Approximate values from a learned model for known or invented materials

Crystal & Symmetry & Method & Q_LSP (−ε′/ε″) at 633 nm \\
\hline
orthorhombic CoTiLa2 & Pnma, no. 62 & ML-DFT-r2SCAN & 0.2 \\
Ta2CoNi5Te4O8 & P-4m2 & ML-DFT-r2SCAN & 0.0 \\
orthorhombic Ir12Bi3Ni2Zr3La6 & Cmmm, no. 65 & ML-DFT-r2SCAN & 0.0 \\
orthorhombic Ir6ThW5 & Immm, no. 71 & ML-DFT-r2SCAN & 0.0 \\
monoclinic Ga2Sc6O3 & C2/m, no. 12 & ML-DFT-r2SCAN & 0.0 \\
orthorhombic Zn5SrBa & Pnma, no. 62 & ML-DFT-r2SCAN & 0.3 \\
tetragonal AgMg2Sc2 & I4/mmm, no. 139 & ML-DFT-r2SCAN & 0.5 \\
monoclinic Pt2FeBa2 & C2/c, no. 15 & ML-DFT-r2SCAN & 0.0 \\
monoclinic Zn11PdZr & C2/m, no. 12 & ML-DFT-r2SCAN & 0.2 \\
Ta3Nb6Mo & P21/m & ML-DFT-r2SCAN & 0.1 \\
orthorhombic Ta3Ti21Si7Au7N2 & Cmcm, no. 63 & ML-DFT-r2SCAN & 0.0 \\
Nb6CoSn & Pm-3 & ML-DFT-r2SCAN & 0.3 \\
hexagonal Ni2Y2La4Ca4Ba5 & P-6, no. 174 & ML-DFT-r2SCAN & 0.5 \\
tetragonal PdYGe3 & I4mm, no. 107 & ML-DFT-r2SCAN & 0.1 \\
Zn4Ge & C2/m & ML-DFT-r2SCAN & 0.6 \\
monoclinic Cu3Pd2La2 & C2/m, no. 12 & ML-DFT-r2SCAN & 0.2 \\
cubic Ru3W & Pm-3m, no. 221 & ML-DFT-r2SCAN & 0.1 \\
MgPt12Ni3 & P4/mmm & ML-DFT-r2SCAN & 0.8 \\
hexagonal Ga2Ni4RbBa & P-6m2, no. 187 & ML-DFT-r2SCAN & 0.2 \\
orthorhombic Zn4Ag2Ti & Cmmm, no. 65 & ML-DFT-r2SCAN & 0.3 \\
orthorhombic Sr2P3 & Pnna, no. 52 & ML-r2SCAN+rVV10 & 0.0 \\
SrZnFe4 & Cmcm & ML-DFT-r2SCAN & 0.3 \\
orthorhombic Ca12Ba3RbSb16O48 & Pmmm, no. 47 & ML-DFT-r2SCAN & 0.0 \\
tetragonal Sn3ZnPd4Y2 & P-4m2, no. 115 & ML-DFT-r2SCAN & 0.6 \\
orthorhombic Ni5Mg7Ca & Imm2, no. 44 & ML-DFT-r2SCAN & 0.4 \\
Sc3Mn3Ag7Au17 & R3m & ML-DFT-r2SCAN & 0.7 \\
Mg2CaNi6 & P-3m1 & ML-DFT-r2SCAN & 0.4 \\
tetragonal Cu3BaGe & P4/nmm, no. 129 & ML-DFT-r2SCAN & 0.2 \\
Ta4Mo3Pd & Pmmm & ML-DFT-r2SCAN & 0.1 \\
orthorhombic Sn2VHg6 & Immm, no. 71 & ML-DFT-r2SCAN & 0.4 \\
orthorhombic Cu2AuLa2 & Immm, no. 71 & ML-DFT-r2SCAN & 0.8 \\
hexagonal Co3Sc4B4 & P6/mmm, no. 191 & ML-DFT-r2SCAN & 0.1 \\